Mg2SiO4 (Fd-3m, No. 227), K_i by an ML model of the study of a defect (r2SCAN, against HSE06's band edges, with one trapped carrier's self-interaction removed) (remark: further charges may be stable) => formation energy of the defect with the Fermi level at mid-gap, under growth conditions that favour it 8.3 eV
SnCa3O (Pm-3m, No. 221), Vac_Ca, in the growth regime where the defect forms most readily by ML-r2SCAN+rVV10 with HSE06 band edges (remark: further charges may be stable) => formation energy with the Fermi level at midgap 0.3 eV
Sc2WO6 (P42/mnm), interstitial P, in the growth that favours it most by ML-r2SCAN with HSE06 band edges (remark: further charges may be stable) => formation energy with the Fermi level at midgap -0.5 eV
RbLaHgTe3 (Cmcm), P on Hg's site by an ML model of the study of a defect (r2SCAN, against HSE06's band edges) (remark: further charges may be stable) => formation energy of the defect with the Fermi level at mid-gap, under growth conditions that favour it 1.2 eV
W2NdRbO8 (Pbcn, No. 60), W_Nd, in the growth regime where the defect forms most readily by ML-r2SCAN with HSE06 band edges (remark: further charges may be stable) => formation energy with the Fermi level at midgap 0.7 eV
TiGa4O8 (C2/m, No. 12), Ti_Ga, in the growth regime where the defect forms most readily by ML-r2SCAN with HSE06 band edges (remark: further charges may be stable) => formation energy with the Fermi level at midgap -1.3 eV
Mg2TeSe (Cm), Al on Mg's site, in the growth that favours it most by ML-r2SCAN+rVV10 with HSE06 band edges (remark: further charges may be stable) => formation energy with the Fermi level at midgap -0.1 eV
GeS (Pnma, No. 62), Bi_S by an ML model of the study of a defect (r2SCAN+rVV10, against HSE06's band edges) (remark: further charges may be stable) => formation energy of the defect with the Fermi level at mid-gap, under growth conditions that favour it 1.4 eV
Rb2GeSbS4I (Cm, No. 8), Vac_Ge by an ML model of the study of a defect (r2SCAN+rVV10, against HSE06's band edges) (remark: further charges may be stable) => formation energy of the defect with the Fermi level at mid-gap, under growth conditions that favour it 1.7 eV
VBiO4 (I4_1/amd, No. 141), Pb_Bi, in the growth regime where the defect forms most readily by ML-r2SCAN with HSE06 band edges (remark: further charges may be stable) => formation energy with the Fermi level at midgap 0.4 eV
NbLi4TlO5 (P-1, No. 2), Ba_Tl, in the growth regime where the defect forms most readily by ML-r2SCAN with HSE06 band edges (remark: further charges may be stable) => formation energy with the Fermi level at midgap 0.7 eV
Be2Sn2AsP3 (C2), interstitial Rh by an ML model of the study of a defect (r2SCAN, against HSE06's band edges) (remark: further charges may be stable) => formation energy of the defect with the Fermi level at mid-gap, under growth conditions that favour it 3.0 eV